formula & symmetry & theory & result \\
\hline
Ca$_2$HfRh$_4$In$_3$ & P2/m & ML-DFT-r2SCAN & ρ$_{0λ}$ product 23.0 ×10⁻¹⁶ Ω m² \\
(100)-oriented TiV$_3$Nb surface & C2/m & ML-DFT-r2SCAN & scalar surface stress ½ Tr f (positive if tensile) 1.29 N/m \\